Estimates, from a fitted model

# ML-estimated elastic stiffness c_44 [GPa]; ML-estimated polycrystalline bulk modulus [GPa]; ML-estimated thermal conductivity [W/mK]
Co3Ge, 48.1 192 25
I1 Nd1 S1, 13.8 33.1 1.1
Ca0.12Tb0.1Mn2.43Al1.88Fe0.47Si3O12, 95 178 4.1
RbI<sub>0.9</sub>Br<sub>0.1</sub>, 3.21 11.7 1.5
Ag3 Mo2 Na1 O8, 14.9 65 0.9
Al13Gd, 44.5 78 35
Ca2.99Mg0.01Fe1.97Ga0.03Si3O12 (Ia-3d), 82 155 7.4
Ru1 Sb3, 55 103 4.7